Machine-learning estimates, not calculations

[ML-estimated HSE06] monoclinic HfO2 (space group P21/c), Cd on Hf's site next to Mn on Hf's site (remark: shallow levels aren't counted): (4-/5-) CTL above the VBM = 5.55 eV
[ML-HSE06] 4H-silicon carbide, O_Si-Al_Si (remark: shallow levels aren't counted): (0/-) CTL above the VBM = 1.68 eV
[ML-estimated HSE06] β-silicon nitride, Mn_i-Ge_Si (remark: shallow levels aren't counted): (2+/+) CTL above the VBM = 1.55 eV